These calculated values have been blurred a little, so none is exact

| Crystal | Space group | System | Functional | Remark | Result |
|---|---|---|---|---|---|
| alpha-Al2O3 | R-3c | C on O's site next to Ga on Al's site | approximate HSE06 | - | binding energy (positive if they attract) (C_O(-2) + Ga_Al(0) → C_O–Ga_Al(-2)) 0.68 eV |
| germanium-I | - | O–N complex (O_i–N_Ge) | approximate HSE06 | - | binding energy (positive if they attract) (N_Ge(+1) + O_i(0) → N_Ge–O_i(+1)) 0.76 eV |
| diamond cubic silicon | - | Cl–S complex (Cl_i–S_Si) | approximate HSE06 | - | binding energy (positive if they attract) (S_Si(0) + Cl_i(+1) → S_Si–Cl_i(+1)) 1.98 eV |
| wurtzite gallium nitride | - | Ca–Ca complex (CaGa–CaGa) | approximate HSE06 | the host may rearrange around Ca_Ga–Ca_Ga(+1) | binding energy (positive if they attract) (Fermi level at the valence band's top) 0.98 eV |
| beta-Ga2O3 | C2/m | C on O's site next to Fe on Ga's site | approximate HSE06 | - | binding energy (positive if they attract) (between neutral defects) -0.45 eV |